## Y-Au compound Y3Au4 [Cmcm], diffusion of interstitial gold, path: the easiest
ML-r²SCAN on a learned potential's paths results
E_mig: 0.43 eV

## Pb2C2O4Cl2 [C2/m], vacancy-mediated chlorine self-diffusion, ion charge: 1, path: the easiest
ML-r²SCAN on a learned potential's paths results
E_mig: 0.70 eV

## bismuth cadmium oxide Bi2CdO4 [P4/ncc], vacancy-mediated oxygen self-diffusion, ion charge: -2, path: the easiest
ML-r²SCAN on a learned potential's paths results
E_mig: 0.52 eV

## Ta-Cu-Ni-Ru compound Ta3Cu10Ni8Ru [Fm-3m], diffusion of interstitial tantalum, path: the easiest
ML-r²SCAN on a learned potential's paths results
E_mig: 1.23 eV